Surrogate-model predictions

| crystal | symmetry | system | theory | result |
|---|---|---|---|---|
| monoclinic HfO2 | - | V_Hf-Ni_i pair | ML-predicted HSE06 | complex binding energy with E_F at mid-gap 3.99 eV |
| α-quartz SiO2 | - | single P atom replacing Si in the first coordination shell of a single Li atom replacing Si | ML-HSE06 | binding energy, neutral complex from neutral partners 6.31 eV |
| 4H-SiC | - | N on C's site next to Pd on Si's site | ML-HSE06 | binding energy with the Fermi level at mid-gap 1.16 eV |
| β-Ga2O3 | C2/m | F_O-C_i pair | ML-estimated HSE06 | binding energy with pair and constituents neutral 0.35 eV |